Approximate values from a learned model for real and hypothetical materials (not simulated directly):

Na2PuN2 (I4/mcm, no. 140)
functional: ML-DFT-r2SCAN
solar-weighted absorptance of an optically thick sample: 73.9 %

Mn9V3Co12Rh8 (P6422, no. 181)
functional: ML-DFT-r2SCAN
solar-weighted absorptance of an optically thick sample: 37.4 %

Tm2BC (Cmcm)
functional: ML-DFT-r2SCAN
solar-weighted absorptance of an optically thick sample: 56.7 %

Ti4VGa2Ni12 (C2/m)
functional: ML-DFT-r2SCAN
solar-weighted absorptance of an optically thick sample: 40.4 %

BaMn2Al9 (P6/mmm, no. 191)
functional: ML-DFT-r2SCAN
solar-weighted absorptance of an optically thick sample: 44.7 %

Ca2Ag2Ga3 (C2/m)
functional: ML-DFT-r2SCAN
solar-weighted absorptance of an optically thick sample: 33.6 %

Sc6Mg5Ag (Cmmm, no. 65)
functional: ML-DFT-r2SCAN
solar-weighted absorptance of an optically thick sample: 42.2 %

BaZn2Ga (R-3m, no. 166)
functional: ML-DFT-r2SCAN
solar-weighted absorptance of an optically thick sample: 44.2 %

La2RhPtAl4 (Amm2)
functional: ML-DFT-r2SCAN
solar-weighted absorptance of an optically thick sample: 43.3 %

Ca3Al4SiPdAu5 (Cc, no. 9)
functional: ML-DFT-r2SCAN
solar-weighted absorptance of an optically thick sample: 34.6 %

CeAlPt (P-62m, no. 189)
functional: ML-DFT-r2SCAN
solar-weighted absorptance of an optically thick sample: 44.5 %

MgTi4AlN2 (P-6m2)
functional: ML-DFT-r2SCAN
solar-weighted absorptance of an optically thick sample: 46.2 %